crystal & space group & system & functional & remark & result \\
\hline
largely disordered BaW on amorphous HfSiO4 with 4.5 O/nm² between them & - & - & ML-r²SCAN & a learned potential made the glass & unrelaxed work of adhesion 2.2 J/m2 \\
(101̄7) PbGe₄Te₄O surface & R3m, rhombohedral & - & ML-r2SCAN+rVV10 & - & γ_surf 0.4 J/m2 \\
Ge₂SeI₂ & R3̄m, rhombohedral & - & ML-r2SCAN+rVV10 & - & predicted band gap E_g 1.2 eV \\
ScB12 on 6H-SiC(0001) & - & - & ML-r2SCAN with HSE06 band edges & this method failed a lab check & electron barrier height 0.8 eV \\
In₆Ga₂SiSn₃S₂₀ & P1̄, triclinic & - & ML-r2SCAN+rVV10 & - & effective mass of holes 2.8 m₀ \\
gallium nitride (0001̄) covered by manganese monosilicide & - & - & ML-r²SCAN & - & specific interfacial energy 2.4 J/m2 \\
ScTaSi₃Ni₉Os₂ & I4̄m2, tetragonal & - & ML-r²SCAN & - & ħω_p 2.3 eV \\
Sr₂HgO₂At₂ & C2/m, monoclinic & - & ML-r2SCAN+rVV10 & - & electron effective mass m* 0.3 m₀ \\
amorphous HfZrLuOx (Hf:Zr:Lu = 78:11:11) & - & - & ML-r2SCAN with HSE06's shift & a learned potential made the glass; this method failed a lab check & predicted optical band gap (Tauc) 5.4 eV \\
Ti₂Al & Cmcm, orthorhombic & - & ML-LDA & - & shear modulus 60 GPa \\
Li3TmNi8 & R3m & (0001) surface & ML-r²SCAN & - & E_vac − E_F 3.3 eV \\
selenium dioxide (100)/lanthanum tantalate (001) & - & - & ML-r2SCAN+rVV10 with HSE06 band edges & - & barrier height for holes going from SeO₂ to LaTaO₄ -1.2 eV \\
(112̄0) Co₄CuC₄ surface & R3m, rhombohedral & - & ML-r²SCAN & - & γ_surf 1.9 J/m2 \\
Bi₃TbO₆ & R3̄, rhombohedral & Tbᵢ, in the growth limit that most favours this defect & ML-r2SCAN with HSE06 band edges & further charges may be stable & defect formation energy at mid-gap 2.4 eV \\
MgTiCu₂O₅ & C2/m, monoclinic & - & ML-PBEsol+U & - & static ε_r 28 \\
yttrium fluoride (111) (β-YF3 structure)/scandium trialuminide (111) interface & - & - & ML-r2SCAN+rVV10 with HSE06 band edges & - & electron barrier height 3.4 eV \\
schafarzikite (FeSb₂O₄) & - & (110) surface & ML-r²SCAN & - & valence band maximum below the vacuum level 4.3 eV \\
SnO2 & P42/mnm & interstitial H & ML-HSE06 & further charges may be stable & (+/0) charge transition level above the VBM 2.8 eV \\
B₃Ni₃Ir₂ & Pmmm, orthorhombic & - & ML-HSE06 & - & predicted band gap E_g 0.0 eV \\
Y₅Ga₄Au & P4/mmm, tetragonal & - & ML-r²SCAN & - & shear modulus 31 GPa \\
amorphous Ta42W38Ti20 oxide & - & - & ML-r2SCAN+rVV10 & a learned potential made the glass & tensile modulus 62 GPa \\
La₂NiInO₆ & R3̄, rhombohedral & - & ML-r2SCAN+U and HSE06 & - & static ε_r 25 \\
C2/c BiVO4(010) on R-3m Sb(0001) & - & - & ML-r2SCAN+rVV10 & this method failed a lab check & work of separation (WoS) 0.4 J/m2 \\
MgZnBeS₃ & Pmn2₁, orthorhombic & - & ML-r2SCAN+rVV10 & - & mean κ_lat at 300 K with no phonon–isotope scattering (r2SCAN phonon BTE) 14 W m-1 K-1 \\